Surrogate-model predictions

Compound  Functional  Remark  Interface separation energy [J m-2]
Ru(10-10)/TaP(101) interface  estimated r²SCAN+rVV10  -  4.58
Ti5Al2C3(0001)/Zr5Si3(10-10) interface  estimated r²SCAN+rVV10  -  4.05
Fd-3m LiGa(111) on P63/mmc Zn(0001)  estimated r²SCAN+rVV10  -  1.16
Al(110)/HfSe3(001) interface  estimated r²SCAN+rVV10  this method failed a lab check: work of separation  0.81
ZrPtGe(100)/Mo2C(010) interface  estimated r²SCAN+rVV10  -  4.6
WSi2(101)/MoP(0001) interface  estimated r²SCAN+rVV10  -  4.8
BeS(110)/BaNiO3(10-10) interface  estimated r²SCAN+rVV10  -  0.51
Ti5Al2C3(0001)/InF3(0001) interface  estimated r²SCAN+rVV10  this method failed a lab check: work of separation  5.26
Pm-3m LaZn(100) on Pnma MoGe2(100)  estimated r²SCAN+rVV10  -  2.94
CuGaSe2(110)/PbSe(110) interface  estimated r²SCAN+rVV10  -  0.43
Tm(10-10)/ZrSi2(010) interface  estimated r²SCAN+rVV10  -  3.6
Mo2GaC(0001)/Cu2HgSiTe4(103) interface  estimated r²SCAN+rVV10  this method failed a lab check: work of separation  2.94